Predictions of a model fitted to DFT for materials that may not exist (not calculations).

Calculations on the Zn2AuV(1 1 0) surface in #225 with ML-r²SCAN yield a surface energy per unit area of 1.28 J/m^2.

Calculations on a neutral Sn vacancy in Sc4PtSn2Ti in #166 (under tin-rich conditions) with ML-r²SCAN yield a formation energy of 2.68 eV.

With ML-r2SCAN+rVV10, we obtain for Bi and Te on each other's sites in Bi2Te2O in #166 (charge: 0) a swap energy ΔE_swap for two nearby atoms of 1.71 eV.

Calculations on the HfW2N4(0 0 1) surface in #57 with ML-r²SCAN yield an electron work function of 3.88 eV.

Calculations on Immm Rb2PtS2(013) on Fm-3m Li2Te(111) with ML-r2SCAN+rVV10 with HSE06 band edges yield a valence band step from Li2Te to Rb2PtS2 of 0.17 eV.

With ML-r²SCAN, we obtain for Sc3Pd in Pnma (remark: without LO-TO splitting) a highest Γ-point phonon frequency of 240 cm^-1.

With ML-r²SCAN, we obtain for a neutral Na vacancy in Na4ZrS4 in I-42m (Na-rich) a formation energy of 3.47 eV.

With ML-r2SCAN+rVV10, we obtain for tetragonal YPO4(110) on cubic SrHg(100) (remark: this method failed a lab check) a work per unit area to separate the interface into two free surfaces of 0.83 J/m^2.

Calculations on ZrPd6Y5 in Pmmm with ML-r²SCAN yield a bulk modulus of 103 GPa.

Calculations on the scandium fluoride(0001) surface in #167 (from the bulk band edges) with ML-HSE yield a valence band maximum below the vacuum level of 12.06 eV.

With ML-r2SCAN+rVV10, we obtain for CaAs2I8 in #2 an estimated E_gap of 2.02 eV.

With ML-HSE, we obtain for Li2HgGeSe4 in Pmn21 an estimated E_gap of 2.06 eV.